Surrogate-model predictions

Q: What does surrogate r2SCAN+rVV10 give for a BaSiF$_{6}$(11$\bar{2}$0)/CaH$_{2}$(001) junction?
A: The interfacial work of separation is 0.5 J/m².

Task: estimate the surrogate r2SCAN+rVV10 result for a GaSb(111)A/AlSb(111)A junction.
Answer: interfacial work of separation 1.7 J/m²

Task: estimate the surrogate r2SCAN+rVV10 result for Pm-3m LiTl(110) on P63/mmc MgMoN2(0001) (remark: this method failed a lab check: work of separation).
Answer: interfacial work of separation 1.7 J/m²

Task: estimate the surrogate r2SCAN+rVV10 result for a Ti$_{3}$Al(0001)/BaPdS$_{2}$(110) junction (remark: this method failed a lab check: work of separation).
Answer: interfacial work of separation 2.1 J/m²

Q: What does surrogate r2SCAN+rVV10 give for a TaP(001)/BaSnO$_{3}$(100) junction (remark: this method failed a lab check: work of separation)?
A: The interfacial work of separation is 3.6 J/m².

Q: What does surrogate r2SCAN+rVV10 give for a film of Ga(010) on C(001) (diamond structure) (remark: this method failed its lab check)?
A: The interfacial work of separation is 2.3 J/m².

Task: estimate the surrogate r2SCAN+rVV10 result for a Nb$_{3}$Ge(100)/MgSiN$_{2}$(010) junction (remark: this method failed a lab check: work of separation).
Answer: interfacial work of separation 2.8 J/m²

Task: estimate the surrogate r2SCAN+rVV10 result for a film of Pt(111) on Mo-terminated MoB$_{2}$(0001) (rhombohedral MoB$_{2}$ type) (remark: this method has passed no lab check, and failed one on pairs that react).
Answer: interfacial work of separation 5 J/m²

Task: estimate the surrogate r2SCAN+rVV10 result for P63/mmc ScTe(10-10) on Cmcm Fe3Al2Si4(001).
Answer: interfacial work of separation 1.3 J/m²

Task: estimate the surrogate r2SCAN+rVV10 result for P63/mmc Zr(0001) on P63mc AlN(0001)A (remark: this method failed a lab check: work of separation).
Answer: interfacial work of separation 3.5 J/m²

Task: estimate the surrogate r2SCAN+rVV10 result for an A15 W(110)/NaCl(110) junction (remark: this method failed a lab check: work of separation).
Answer: interfacial work of separation 0.7 J/m²

Q: What does surrogate r2SCAN+rVV10 give for a film of TiN(001) on Sn-terminated Ti$_{2}$SnC(0001) (211 MAX type) (remark: this method has passed no lab check, and failed one on pairs that react)?
A: The interfacial work of separation is 1.5 J/m².